According to ML-r²SCAN, a dilute Mo solute in Pt (Fm-3m) has a solution enthalpy referenced to the pure solute element of -1.81 eV.

According to ML-r²SCAN, Nb15Fe6Ge9As6Ru4 (Cmcm) has an unscreened plasma frequency of 1.81 eV.

According to ML-r²SCAN, GeN<sub>4</sub>Nb<sub>3</sub>Sr<sub>2</sub> (No. 87) has a modulus of elasticity in shear of 60 GPa.

At the ML-HSE06 level, amorphous Si62Al22Y16 oxynitride with 39% N (remark: a learned potential made the glass) shows an estimated bandgap with tail states of 4.45 eV.

At the ML model of the study of adsorption in HSE06+D4 (starting from r²SCAN's structures) level, the (01-12) surface of Na3CrF6 (R-3c) shows an E<sub>ads</sub> of CO (HSE06+D4) of -0.56 eV.

According to ML-r²SCAN, Ca16O25 (P1) has an estimated energy band gap of 3.32 eV.

According to ML-r²SCAN, potassium zirconium phosphate (No. 6) has a modulus of elasticity in shear of 38.8 GPa.

At the ML-HSE06 level, the v<sub>Ga</sub> defect in Ra<sub>5</sub>Ga<sub>6</sub>O<sub>14</sub> (radium gallium oxide) (No. 36) (remark: further charges may be stable) shows a (+/0) charge transition level above the VBM of 1.28 eV.